Machine-learning estimates, not calculations

The Se_N substitutional defect paired with F at an interstitial site at nearest-neighbour distance in wurtzite GaN in P63mc was studied in ML-predicted HSE06, where its binding energy (positive if they attract) (Se_N(+1) + F_i(+1) → Se_N–F_i(+2)) equals -0.33 eV.

Within ML-estimated HSE06, the nearest-neighbour pair of one C atom in place of a host Al atom and Si on the O sublattice in α-Al2O3 in R-3c is found to have a neutral complex dissociation energy of 4.94 eV.

Sc on the Hf site paired with a Ta atom occupying a Hf site in monoclinic HfO2 was studied in ML-HSE06, where its binding energy (positive if they attract) (between neutral defects) equals 4.29 eV.

The 1NN complex of the Al-on-C substitution with the N_i defect in C in Fd-3m was studied in ML-HSE06, where its reaction energy gain for Al_C(+1) + N_i(+1) → Al_C–N_i(+2) equals 2.41 eV.

Within surrogate HSE06, Zn on In's site next to a vacancy of In in bixbyite In2O3 is found to have a fixed-charge binding energy (q = -4) of -0.97 eV.

The In_Ga-Ti_Ga complex in zinc-blende GaAs in F-43m was studied in estimated HSE06, where its energy lowering upon pairing, In_Ga(0) + Ti_Ga(0) → In_Ga–Ti_Ga(0) equals 0.02 eV.

K at an interstitial site paired with one Ag atom in place of a host Si atom at nearest-neighbour distance in diamond cubic Si in Fd-3m was studied in ML-estimated HSE06, where its complex binding energy, Ag_Si(-2) + K_i(+1) → Ag_Si–K_i(-1) equals 1.15 eV.

Within ML-estimated HSE06, the nearest-neighbour pair of Be at an interstitial site and an extra F atom between lattice sites in BN in F-43m is found to have a charge-conserving binding energy for Be_i(+1) + F_i(-1) → Be_i–F_i(0) of 1.82 eV.

Cd replacing a Zr atom beside substitutional As on the Hf sublattice in Hf0.5Zr0.5O2 in hafnia's polar orthorhombic form, with Hf and Zr in alternate (001) planes was studied in ML-estimated HSE06, where its charge-conserving binding energy for As_Hf(+1) + Cd_Zr(-2) → As_Hf–Cd_Zr(-1) equals 0.71 eV.

Within surrogate HSE06, Be on the Ge site paired with the O vacancy in rutile GeO2 is found to have a defect-pair binding energy for Be_Ge(-2) + v_O(+2) → Be_Ge–v_O(0) of 2.65 eV.

Within ML-predicted HSE06, Zr on Si's site next to interstitial Fe in β-Si3N4 is found to have a binding energy (positive if they attract) (Zr_Si(0) + Fe_i(0) → Zr_Si–Fe_i(0)) of 0.66 eV.

A single Cl interstitial next to a single H interstitial in germanium was studied in surrogate HSE06, where its reaction energy gain for Cl_i(+1) + H_i(-1) → Cl_i–H_i(0) equals 1.39 eV.

Within estimated HSE06, an extra C atom between lattice sites next to the In-on-C substitution in 4H-SiC is found to have a binding energy (positive if they attract) (between neutral defects) of 1.76 eV.

A complex of As on the Zr site and a N_O substitution in monoclinic ZrO2 was studied in estimated HSE06, where its neutral-state association energy equals 2.98 eV.

Within ML-estimated HSE06, a Sb atom occupying an Al site beside a F atom occupying an O site in rhombohedral LaAlO3 is found to have a fixed-charge binding energy for F_O(+1) + Sb_Al(+2) → F_O–Sb_Al(+3) of -0.37 eV.

Within ML-estimated HSE06, a nearest-neighbor pair of Zn on the Mg site and Ti in place of one Mg atom in MgO in Fm-3m is found to have a binding energy (positive if they attract) (Ti_Mg(0) + Zn_Mg(-1) → Ti_Mg–Zn_Mg(-1)) of 0.25 eV.

The 1NN complex of Na at an interstitial site with F at a site normally held by Se in sphalerite ZnSe was studied in estimated HSE06, where its binding energy for E_F pinned at the conduction band's bottom equals 0.88 eV.

A complex of iron replacing a strontium atom and substitutional indium on the titanium sublattice in tetragonal SrTiO3 was studied in ML-predicted HSE06, where its binding energy (positive if they attract) (between neutral defects) equals 1.33 eV.

Within ML-estimated HSE06, the nearest-neighbour configuration of one Si atom in place of a host Ga atom and one Li atom in an interstitial position in β-Ga2O3 in C2/m is found to have a binding energy (positive if they attract) (Si_Ga(+1) + Li_i(+1) → Si_Ga–Li_i(+2)) of -0.36 eV.

Within ML-estimated HSE06, substitutional P on the O site as a nearest neighbour of the Li_i defect in bixbyite Sc2O3 is found to have a fixed-charge binding energy (q = +2) of 0.06 eV.

Within estimated HSE06, a complex of a Cl_S substitution and phosphorus on the molybdenum site in 2H-MoS2 in P63/mmc is found to have a binding energy with the Fermi level at the conduction band's bottom of 0.45 eV.

Interstitial Li beside W at an Y site in cubic Y2O3 in Ia-3 was studied in surrogate HSE06, where its binding energy with pair and constituents neutral equals 1.01 eV.

Within ML-predicted HSE06, a nearest-neighbor pair of interstitial Cu and Na in place of one Ce atom in fluorite CeO2 is found to have a binding energy (positive if they attract) (Na_Ce(-3) + Cu_i(+1) → Na_Ce–Cu_i(-2)) of 1.21 eV.

Within surrogate HSE06, Y on Zn's site next to Zr on Zn's site in wurtzite ZnO is found to have a complex binding energy with E_F at mid-gap of -0.83 eV.

Within estimated HSE06, As on F's site next to interstitial C in fluorite CaF2 is found to have a binding energy of the complex formed via As_F(+2) + C_i(+4) → As_F–C_i(+6) of -1.1 eV.

Within ML-estimated HSE06, a single Ge atom replacing Ga immediately neighbouring the Ca-on-Ga substitution in In0.5Ga0.5As, with In and Ga in alternate (001) planes (the real alloy is mostly random) is found to have an energy gain upon Ca_Ga(-1) + Ge_Ga(+1) → Ca_Ga–Ge_Ga(0) of 0.29 eV.

Within ML-predicted HSE06, a complex of a single Ge vacancy and one O atom in place of a host Si atom at nearest-neighbour separation in zinc-blende SiGe in F-43m (an ordered alloy) is found to have a binding energy, neutral complex from neutral partners of 2.63 eV.

Ga on Si's site next to I on O's site in α-quartz SiO2 was studied in estimated HSE06, where its binding energy (positive if they attract) (Fermi level at the conduction band's bottom) equals 0.88 eV.

The Cl_i-H_i complex in HfSiO4 in I41/amd was studied in ML-predicted HSE06, where its binding energy, neutral complex from neutral partners equals 3.5 eV.